Machine-learning estimates, not calculations

wurtzite GaN (space group P63mc), K_Ga-Nb_Ga pair / surrogate HSE06 / defect-pair binding energy for K_Ga(-2) + Nb_Ga(+1) → K_Ga–Nb_Ga(-1) 1.18 eV
baddeleyite (ZrO2), complex of a boron atom occupying a zirconium site and carbon at an oxygen site / estimated HSE06 / binding energy in the neutral charge state 4.5 eV
alpha-quartz SiO2 (space group P3221), Lu_Si-O_i complex / ML-HSE06 / complex binding energy, Lu_Si(-1) + O_i(-2) → Lu_Si–O_i(-3) -0.76 eV
beta-Ga2O3 (space group C2/m), missing Ga atom beside a Cu atom occupying a Ga site / estimated HSE06 / binding energy in the neutral charge state 1.02 eV
monoclinic HfO2, Si on Hf's site next to interstitial Fe / estimated HSE06 (remark: shallow levels aren't counted) / CBM-referenced depth of ε(+1/0) 2.12 eV
zinc-blende InP, Na on In's site next to Si on In's site / estimated HSE06 / association energy for Na_In(0) + Si_In(+1) → Na_In–Si_In(+1) 0.43 eV
4H-SiC, O on C's site next to Zn on C's site / ML-estimated HSE06 / complex binding energy for total charge +2 1.02 eV
diamond cubic Si (space group Fd-3m), nearest-neighbour configuration of substitutional Pd on the Si site and an extra Mn atom between lattice sites / ML-estimated HSE06 / energy lowering upon pairing, Pd_Si(-1) + Mn_i(+1) → Pd_Si–Mn_i(0) 1.46 eV
β-Si3N4, silver replacing a silicon atom next to a beryllium interstitial / ML-HSE06 / stabilization energy of the pair in Ag_Si(-3) + Be_i(+2) → Ag_Si–Be_i(-1) 4.18 eV
alpha-BeO, nearest-neighbour configuration of Hf on the Be sublattice and an interstitial N atom / ML-predicted HSE06 / binding energy (positive if they attract) (Fermi level at the conduction band's bottom) 0.38 eV
α-Al2O3, I(i) in charge state -1 / estimated r2SCAN / hopping barrier for long-range diffusion 1.62 eV
zinc-blende GaAs (space group F-43m), Al replacing a Ga atom next to O on the As site / ML-HSE06 / binding energy evaluated at the valence band's top 0.4 eV